We used a machine-learned model to estimate what the named method would give for every value below; these are not calculations or measurements. Some random noise has been added.

In the ML-r2SCAN+rVV10 description of Ni(111) on X2 oxyorthosilicate-type Y2SiO5(-111) with 6.6e14 atoms/cm² of H where the two meet (remark: this method failed a lab check: a work of adhesion's change between two substrates), the interfacial work of separation (both surfaces relaxed, impurity retained by the one that binds it more strongly) is 1.2 J/m2.
Method: ML-HSE06; property: binding energy (cost of moving the two defects far apart, all species neutral); structure: Se on the Ge sublattice and the Pt_Si substitutional defect in adjacent positions in the SiGe, ordered as zinc blende (the real alloy is random) lattice; value: 2.3 eV.
In the case of the 1NN complex of a single Au atom replacing Zr with interstitial Sc in ZrO2 (P21/c) (remark: all defects neutral), the defect-defect binding energy from ML-HSE06 is 6.29 eV.
Property: binding energy (neutral pair relative to its separate neutral parts, positive if bound); system: the 1NN complex of a single Ni interstitial with one Re atom in place of a host Ga atom in zinc-blende GaP; ML-HSE06 value: about 0.8 eV.
For a system consisting of the S_i defect added to the SeV complex in germanium (remark: all defects neutral), the ML-HSE06 interstitial-to-cluster binding energy is 3.7 eV.
In this work, the interstitial trapping energy for the vacancy-dopant cluster BeV in silicon with the Zr interstitial attached (remark: all defects neutral) at the ML-HSE06 level is about 3.83 eV.
Next is Zn at an interstitial site bound to a vacancy with two Be on neighbouring lattice sites in Si, where ML-HSE06 puts the sequential binding energy (energy with which the preformed neutral cluster holds one further neutral interstitial) at 4.05 eV.
Applied to substitutional Mo directly beside interstitial Ta in germanium, ML-HSE06 gives the neutral-pair binding energy (positive when the pair is more stable than its separate neutral parts) as 2.30 eV.
For a defect pair in SiGe, ordered as zinc blende (the real alloy is random) with Li substituting for Si next to the B-on-Si substitution, the pairing energy (isolated neutral defects minus neutral pair, positive if bound) at the ML-HSE06 level of theory is about 0.4 eV.
The ML-HSE06 prediction for the defect-defect binding energy of substitutional P on the Sr site and one N atom in place of a host O atom in adjacent positions in the SrTiO3 lattice (remark: all defects neutral) is 2.55 eV.
For interstitial Au at the junction of ZrSi2 and Si(110) (remark: an idealized interface), the segregation energy (energy change on moving the dopant from inside the semiconductor to its most stable interface site) at the ML-r2SCAN level of theory is about -3.0 eV.
Density functional theory with ML-HSE06 puts the pair stabilization energy (energy saved by combining two neutral defects into a neutral complex) for an interstitial Ni atom adjacent to Cr at an interstitial site in ZrO2 at 0.0 eV.
With the ML-HSE06 functional, the pair dissociation energy (energy needed to split the neutral pair into isolated neutral defects) for a pair of adjacent defects in germanium comprising substitutional Pt on the Ge site and C at a site normally held by Ge works out to 0.3 eV.
Checked the ML-HSE06 neutral binding energy (referenced to the two isolated neutral defects, positive if pairing is favoured) for Bi at a site normally held by O immediately neighbouring an interstitial Hf atom in rutile GeO2 and got 0.1 eV.
Here the incremental interstitial binding energy for a vacancy whose nearest neighbours include three Sb in germanium after capturing a single Au interstitial (remark: all defects neutral) is given by ML-HSE06 as 2.88 eV.
In ML-HSE06, the binding energy associated with substitutional Si on the O site and P substituting for O side by side in hexagonal La2O3 (remark: all defects neutral) is 0.6 eV.
